Within ML-r2SCAN+rVV10, a-Ga₄Ge₃₀Sb₁₁Te₅₅ (at.%) (remark: a learned potential made the glass) is found to have a formation energy of 0.02 eV/atom.